Machine-learning estimates, not calculations

ML-estimated r²SCAN predicts that interstitial vanadium diffusion in zinc-blende GaP (2+ charge state) has a migration barrier of 1.48 eV. estimated r2SCAN gives Cr_i carrying total charge +2 in BAs (zinc-blende) a hopping barrier for long-range diffusion of 2.03 eV. surrogate r2SCAN gives Mn_int in the +4 charge state in Y2O3 (bixbyite) a migration enthalpy of 1.74 eV. ML-estimated r2SCAN gives substitutional Sr on the In sublattice diffusing with a In vacancy in charge state -4 in bixbyite In2O3 a long-range migration barrier of 2.28 eV. surrogate r2SCAN predicts that interstitially diffusing Ru in charge state +1 in ZnO (wurtzite) has a long-range migration barrier of 0.95 eV. ML-predicted r2SCAN predicts that Au on Rh moving with a neighbouring V_Rh in fcc Rh has a migration energy of 1.81 eV. ML-predicted r2SCAN predicts that N substituting O and migrating via a O vacancy carrying total charge +1 in HfO2 in Pca21 (polar orthorhombic) has a migration barrier of 1.27 eV. ML-predicted r2SCAN gives B migration by the interstitial mechanism in GeO2 in P3121 (α-quartz, charge -1) a migration barrier of 2.21 eV. estimated r2SCAN gives the +2 state of mobile interstitial Cu in InP (zinc-blende) an activation energy for migration of 0.76 eV. estimated r2SCAN gives the +1 state of vacancy-mediated O_Si (V_Si partner) in 3C-SiC a hopping barrier for long-range diffusion of 7.06 eV. estimated HSE06 gives Se in interstitial configuration [0] in ZrSiO4 (zircon-type) a hopping barrier for long-range diffusion of 0.39 eV. ML-predicted r2SCAN predicts that Ta on Zn moving with a neighbouring V_Zn with charge -1 in zinc-blende ZnSe has a rate-limiting migration barrier of 1.68 eV. estimated HSE06 gives the +1 state of P interstitial in wurtzite AlN a migration energy of 1.39 eV. ML-predicted HSE06 gives the 0 state of the S interstitial in LiTaO3 in R3c (rhombohedral) an activation energy for migration of 0.83 eV. estimated HSE06 gives mobile interstitial Fe in charge state 0 in WSe2 (bulk 2H) a rate-limiting migration barrier of 1.04 eV. ML-HSE06 gives Ca in interstitial configuration in charge state +2 in zinc-blende GaSb a long-range migration barrier of 1.24 eV. ML-r2SCAN predicts that Au interstitial [+2] in Al2O3 (corundum) has a migration barrier of 1.96 eV. ML-r2SCAN gives mobile interstitial Mn, q = +3 in HfSiO4 in I41/amd (zircon-type) a migration enthalpy of 0.66 eV. surrogate r2SCAN predicts that S_Ta–V_Ta pair in WC-type TaN has a migration barrier of 4 eV. ML-estimated HSE06 gives the +1 state of interstitially diffusing W in YF3 in Pnma (orthorhombic) an activation energy for migration of 1.57 eV. estimated r2SCAN gives In_Si–V_Si pair in fluorite-type CoSi2 a migration energy of 2.15 eV. estimated r2SCAN predicts that the Mo_Ta–V_Ta complex in TaC in Fm-3m (rock-salt) has a rate-limiting migration barrier of 5.02 eV. ML-predicted r2SCAN predicts that Cl on O moving with a neighbouring V_O carrying total charge +3 in bixbyite Sc2O3 has a rate-limiting migration barrier of 1.83 eV. ML-predicted HSE06 predicts that Lu migration by the interstitial mechanism in YOF in R-3m (rhombohedral, charge +3) has a diffusion barrier of 2.28 eV. ML-estimated HSE06 predicts that migration of interstitial Ga in SiO2 in P3221 (α-quartz, charge +3) has a migration barrier of 0.19 eV. surrogate r2SCAN predicts that As substituting Ca and migrating via a Ca vacancy, q = +1 in CaF2 (fluorite-type) has a diffusion barrier of 2.23 eV. estimated r2SCAN predicts that N-site Al with an adjacent N vacancy in ZrN in Fm-3m (rock-salt) has a migration barrier of 4.46 eV. surrogate HSE06 predicts that interstitial Mo [+4] in SrTiO3 (tetragonal) has a migration barrier of 2.59 eV. ML-predicted HSE06 gives vacancy-mediated fluorine diffusion in ZnTe in F-43m (zinc-blende, on Te's site, paired with a vacancy of Te, charge +1) a migration barrier of 1.99 eV. ML-HSE06 predicts that diffusing Y interstitials, q = +1 in Si3N4 (β-phase) has a migration barrier of 0.29 eV. ML-r2SCAN gives W_i with charge 0 in garnet Y3Al5O12 a diffusion barrier of 1.29 eV. estimated r2SCAN predicts that the 0 state of Ge atom at an interstitial site in wurtzite BeO has an energy barrier for diffusion (excluding formation) of 1.04 eV.